Approximate values: calculated results with some random noise added.

The table lists the approximate r²SCAN (Ansatz, on a learned potential's structure, mesh ang: 32) GB segregation energy E_seg per defect for a Σ3(112) rhodium grain boundary with oxygen segregated to interstitial site 2 as about -0.70 eV.
The GB segregation energy E_seg per defect obtained with approximate r²SCAN (Ansatz, on a learned potential's structure, coarse mesh) for a Σ27(115) rhodium grain boundary with boron occupying interstice 1 is about -1.1 eV.
Modelling Cu Σ5(310) GB + O_i (site 1) + O_i (site 2) with approximate LDA (VASP, on a learned potential's structure), one finds that the GB segregation energy E_seg per defect is about -1.55 eV.
Note that the approximate r2SCAN GB segregation energy E_seg per defect for the Cu Σ5(210) grain boundary with S at both interstitial site 1 and the loose substitutional site is about -1.22 eV.
The approximate LDA (VASP, on a learned potential's structure, mesh ang: 32) data give the GB segregation energy E_seg per defect for a Σ13(510) grain boundary in molybdenum with oxygen segregated to interstitial site 1 as about -2.05 eV.
